These calculated values have been blurred a little, so none is exact

{"formula": "m-hafnium dioxide", "case": "In-Sr pair (In_Hf–Sr_Hf)", "xc": "approximate HSE06 hybrid DFT", "remark": "the host may rearrange around In_Hf–Sr_Hf(0); the host may rearrange around In_Hf–Sr_Hf(-1)", "(0/−1) level relative to the valence band maximum [eV]": 0.94}
{"formula": "InGaZnO4", "sg": "P2/m", "case": "Li on Zn's site, an ordered alloy", "xc": "approximate HSE06 hybrid DFT", "(+1/0) level relative to the valence band maximum [eV]": 0.33}
{"formula": "hafnon (hafnium(IV) silicate)", "case": "Ti-Y pair (Ti_Hf–Y_Hf)", "xc": "approximate HSE06 hybrid DFT", "binding energy of the complex (Ti_Hf^{•} + Y_Hf^{×} → (Ti_Hf-Y_Hf)^{•}, energy cost of separating the pair) [eV]": 0.79}
{"formula": "elemental silicon", "case": "C-Na pair (C_Si–Na_i)", "xc": "approximate HSE06 hybrid DFT", "binding energy of the complex (Fermi energy at mid-gap, energy cost of separating the pair) [eV]": -0.36}
{"formula": "ZrSiO4", "sg": "I41/amd", "case": "F migration by the vacancy mechanism, zircon-type, on O's site, paired with a vacancy of O, charge +1", "xc": "approximate r2SCAN meta-GGA", "remark": "At the highest saddle the closed shell isn't the lowest electronic state", "migration barrier in all three dimensions [eV]": 4.07}
{"formula": "baddeleyite (zirconium oxide)", "case": "Ba on the Zr site (Ba_Zr)", "xc": "approximate HSE06 hybrid DFT", "remark": "the host may rearrange around Ba_Zr(+2); the host may rearrange around Ba_Zr(+1); a lower state of Ba_Zr(+1) may be missing; a lower state of Ba_Zr(+2) may be missing", "(+2/+1) level relative to the valence band maximum [eV]": 0.64}
{"formula": "argutite (germanium oxide)", "case": "As-F pair (As_Ge–F_O)", "xc": "approximate HSE06 hybrid DFT", "binding energy of the complex (As_Ge^{•} + F_O^{•} → (As_Ge-F_O)^{••}, energy cost of separating the pair) [eV]": -0.56}
{"formula": "ordered Hf0.5Zr0.5O2", "sg": "Pc", "case": "Sr-W pair (Sr_Hf–W_Hf), chemically ordered alloy", "xc": "approximate HSE06 hybrid DFT", "remark": "some electrons of Sr_Hf–W_Hf(-6) may be the host's own; Sr_Hf–W_Hf(-6) may not be converged; some electrons of W_Hf(-4) may be the host's own", "binding energy of the complex (Sr_Hf′′ + W_Hf′′′′ → (Sr_Hf-W_Hf)′′′′′′, energy cost of separating the pair) [eV]": -0.29}
{"formula": "hexagonal La2O3", "sg": "P-3m1", "case": "Si on La's site next to a vacancy of La", "xc": "approximate HSE06 hybrid DFT", "remark": "the host may rearrange around Si_La–v_La(-4); Si_La–v_La(-4) may not be converged; Si_La–v_La can rearrange into a lower defect", "binding energy of the complex (Si_La′ + V_La′′′ → (Si_La-V_La)′′′′, energy cost of separating the pair) [eV]": 0.76}
{"formula": "rhombohedral perovskite lanthanum aluminum oxide", "case": "Mg-vacancy pair (Mg_Al–V_La)", "xc": "approximate HSE06 hybrid DFT", "remark": "the host may rearrange around Mg_Al–v_La(+1); a lower state of Mg_Al–v_La(+1) may be missing; the host may rearrange around Mg_Al–v_La(0)", "(+1/0) level relative to the valence band maximum [eV]": 0.85}
{"formula": "zinc telluride", "case": "migration of the B interstitial, -1 charge state", "xc": "approximate HSE06 hybrid DFT", "migration barrier in all three dimensions [eV]": 0.99}
{"formula": "metallic rhodium", "case": "Nb–vacancy pair moving on the Rh sublattice", "xc": "approximate r2SCAN meta-GGA", "migration barrier in all three dimensions [eV]": 1.47}
{"formula": "zinc-blende ZnSe", "sg": "F-43m", "case": "In on Zn's site next to interstitial H", "xc": "approximate HSE06 hybrid DFT", "binding energy of the complex (Fermi energy at the valence band edge, energy cost of separating the pair) [eV]": -0.31}
{"formula": "aluminium nitride", "case": "Mg-vacancy pair (Mg_Al–V_Al)", "xc": "approximate HSE06 hybrid DFT", "remark": "Mg_Al–v_Al(+2) can rearrange into a lower defect; the host may rearrange around Mg_Al–v_Al(+2); Mg_Al–v_Al can rearrange into a lower defect; v_Al can rearrange into a lower defect", "binding energy of the complex (Mg_Al^{×} + V_Al^{•} + h⁺ → (Mg_Al-V_Al)^{••}, energy cost of separating the pair) [eV]": 0.9}
{"formula": "gallium monoarsenide", "case": "Se-Se pair (Se_As–Se_As)", "xc": "approximate HSE06 hybrid DFT", "remark": "the host may rearrange around Se_As–Se_As(0); at or just beyond a band edge in HSE06", "(+2/0) level's depth below the conduction band minimum [eV]": -0.36}
{"formula": "germanium", "case": "B-S pair (B_Ge–S_Ge)", "xc": "approximate HSE06 hybrid DFT", "binding energy of the complex (Fermi energy at mid-gap, energy cost of separating the pair) [eV]": 0.32}
{"formula": "α-aluminium oxide", "sg": "R-3c", "case": "Ca-Ti pair (Ca_Al–Ti_Al)", "xc": "approximate HSE06 hybrid DFT", "binding energy of the complex (Ca_Al^{×} + Ti_Al^{•} → (Ca_Al-Ti_Al)^{•}, energy cost of separating the pair) [eV]": 0.2}
{"formula": "wurtzite GaN", "sg": "P63mc", "case": "Ca on Ga's site next to interstitial H", "xc": "approximate HSE06 hybrid DFT", "binding energy of the complex (Ca_Ga^{×} + H_i^{•} → (Ca_Ga-H_i)^{•}, energy cost of separating the pair) [eV]": 0.81}
{"formula": "hcp titanium", "sg": "P6_3/mmc", "case": "Pd–vacancy pair moving on the Ti sublattice", "xc": "approximate r2SCAN meta-GGA", "barrier to migration along the (0 0 1) plane [eV]": 1.03}
{"formula": "cuprite dicopper oxide", "case": "Cl-Na pair (Cl_O–Na_Cu)", "xc": "approximate HSE06 hybrid DFT", "remark": "Cl_O–Na_Cu(-1) has rearranged away from the named sites", "(+1/−1) level relative to the valence band maximum [eV]": 0.83}
{"formula": "α-SnO", "sg": "P4/nmm", "case": "Y on Sn's site next to Y on Sn's site", "xc": "approximate HSE06 hybrid DFT", "binding energy of the complex (Y_Sn^{•} + Y_Sn^{•} + 2 e⁻ → (Y_Sn-Y_Sn)^{×}, energy cost of separating the pair) [eV]": 0.77}
{"formula": "bixbyite indium sesquioxide", "case": "F-vacancy pair (F_O–V_In)", "xc": "approximate HSE06 hybrid DFT", "remark": "the host may rearrange around F_O–v_In(+1)", "binding energy of the complex (F_O^{•} + V_In^{×} → (F_O-V_In)^{•}, energy cost of separating the pair) [eV]": 0.61}
{"formula": "β-Ga2O3", "sg": "C2/m", "case": "Cl on O's site next to In on Ga's site", "xc": "approximate HSE06 hybrid DFT", "binding energy of the complex (neutral pair from neutral constituents, energy cost of separating the pair) [eV]": 0.09}
{"formula": "CaF2", "sg": "Fm-3m", "case": "Ar migration by the interstitial mechanism, fluorite-type, charge 0", "xc": "approximate r2SCAN meta-GGA", "migration barrier in all three dimensions [eV]": 0.99}
{"formula": "zincblende zinc(II) sulfide", "sg": "F-43m", "case": "migration of the Ti interstitial, +2 charge state, unpaired electrons: 2", "xc": "approximate r2SCAN meta-GGA", "migration barrier in all three dimensions [eV]": 1.86}
{"formula": "C", "sg": "Fd-3m", "case": "Ge on C's site next to Mg on C's site", "xc": "approximate HSE06 hybrid DFT", "(0/−1) level relative to the valence band maximum [eV]": 4.41}
{"formula": "zinc monoxide", "case": "Ga-S pair (Ga_Zn–S_O)", "xc": "approximate HSE06 hybrid DFT", "binding energy of the complex (Ga_Zn^{•} + S_O^{×} → (Ga_Zn-S_O)^{•}, energy cost of separating the pair) [eV]": 0.26}
{"formula": "4H-carborundum", "case": "Si-Ti pair (Si_C–Ti_Si)", "xc": "approximate HSE06 hybrid DFT", "binding energy of the complex (Si_C^{•} + Ti_Si^{×} + 2 h⁺ → (Si_C-Ti_Si)^{•••}, energy cost of separating the pair) [eV]": 1.4}
{"formula": "hexagonal boron nitride", "case": "C-O pair (C_B–O_N)", "xc": "approximate HSE06 hybrid DFT", "binding energy of the complex (C_B′ + O_N^{×} → (C_B-O_N)′, energy cost of separating the pair) [eV]": 1.58}
{"formula": "2H-tungsten(IV) sulfide", "sg": "P6_3/mmc", "case": "sulfur divacancy (V_S–V_S)", "xc": "approximate HSE06 hybrid DFT", "remark": "v_S–v_S(-2) has its parts in two layers", "binding energy of the complex (Fermi energy at the conduction band edge, energy cost of separating the pair) [eV]": 0.22}
{"formula": "zincblende boron monoarsenide", "sg": "F-43m", "case": "migration of the P interstitial, -1 charge state", "xc": "approximate HSE06 hybrid DFT", "migration barrier in all three dimensions [eV]": 1.53}
{"formula": "indium monophosphide", "case": "Mg-H pair (Mg_In–H_i)", "xc": "approximate HSE06 hybrid DFT", "binding energy of the complex (neutral pair from neutral constituents, energy cost of separating the pair) [eV]": 1.88}